Estimates, from a fitted model

# ML-estimated elastic modulus [GPa]; ML-estimated bulk modulus [gigapascals]; ML-estimated volume per atom [Å^3]; ML-estimated melting point [K]; ML-estimated Debye temperature [kelvins]
CeCd2Rh2Br: 90 84 21.2 1301 212
Ti0.9Sn0.1: 130 108 17.79 1742 358
AlAg3F6: 49 67 13.07 886 249
Ba2LiInC2: 65 44.6 23.2 1170 233
Zr1.9Hf0.1Al (P63/mmc, #194): 130 102 20.7 1763 324
Nb0.58Fe0.42: 220 204 14.97 1729 396
GaSi4P3: 110 60 20.1 1361 462
Ti0.7Hf0.3Ru2: 220 240 15.02 2045 342
Zr0.97Hf0.03Si0.967: 240 143 17.56 2555 520
Y2Al2Lu2Si6O21: 190 171 12.24 2062 579
Lu3Pt: 62 75 24.8 1757 155
C2OF2: 10 6.5 13.26 261 190
Nb0.04V0.96: 100 166 14.01 2054 370
Ca2FePtSb2: 80 68 23.3 1412 240
Ge0.91Sn0.1Te: 49 35.4 27.7 823 207
Nb7.08Co5.92: 240 217 14.38 1652 395
Er2Yb2Lu2Mn6O21: 240 208 10.90 1976 501
Mn0.64Pt1.36: 240 204 14.78 1934 294
Mo14V9Rh3: 290 239 14.63 2120 447
Ni0.39Cu0.61: 160 156 11.36 1285 383